# ML estimates

At the ML-r2SCAN level, the Ba-Ru-Cd compound BaRu₂Cd₉ (space group P1̄) shows an imaginary part of the dielectric constant due to interband transitions at 3 eV of 13.0.

At the ML-r²SCAN+rVV10 shifted to the HSE06 gap level, C₁₂H₁₁AgIN₃O (space group P1̄) shows a threshold energy for direct absorption of 10 per micrometer of 3.78 eV.